Estimates, from a fitted model

ML-estimated elastic constant C44 [GPa]
Rb<sub>2</sub>Li<sub>2</sub>CoS<sub>3</sub>O<sub>12</sub>: 20
Mg<sub>0.9</sub>Sc<sub>0.1</sub> (P6<sub>3</sub>/mmc): 24
Na<sub>2</sub>Ga<sub>4</sub>Fe<sub>2</sub>O<sub>9</sub>: 64
Mo<sub>3</sub>Sb<sub>5.7</sub>Te<sub>1.3</sub>: 73
MoC (molybdenum monocarbide): 250
Cd<sub>2</sub>F<sub>13</sub>K<sub>2</sub>ScSr<sub>2</sub>: 23
Ti<sub>0.76</sub>V<sub>0.24</sub>: 41
Zn<sub>0.74</sub>Fe<sub>0.18</sub>Mg<sub>0.0768</sub>Mn<sub>0.0032</sub>Al<sub>1.99</sub>O<sub>4</sub>: 140
GdTaAl<sub>4</sub>: 79
Zr<sub>0.9</sub>Ce<sub>0.1</sub>O<sub>2</sub>: 70
Er<sub>2</sub>Pb<sub>2</sub>S<sub>7</sub>: 28
TmIrAl<sub>4</sub>Ge<sub>2</sub>: 64
MoTiMn: 63
Be<sub>2</sub>Si: 110
PdO<sub>4</sub>: 23
CaAl: 38